crystal  symmetry  functional  sub-bandgap reflectance
Ba8MnCr3Fe4O20  C2/m  ML-HSE  0.137
K3La4NbZn2O12  C2  ML-r²SCAN and HSE06  0.097
Pb2Ga2S5  I4122  ML-HSE  0.216
BaMn2O9Se2  C2, monoclinic  ML-r²SCAN+U and HSE06  0.091
Sb2O3  P2_1/c, monoclinic  ML-HSE  0.127
BaMgO2  P3121  ML-HSE  0.082
RuCa3RbO6  R-3c, rhombohedral  ML-HSE  0.117
Ba3PtO2  Immm  ML-r²SCAN and r²SCAN+rVV10  0.177
BeIn2Te3S  R3  ML-HSE  0.218
GdEuO3  P-1, triclinic  ML-HSE  0.113
TcSi23O47F  P1  ML-r²SCAN  0.0491
Cu4KCs2I3Br4  P2_1, monoclinic  ML-HSE  0.092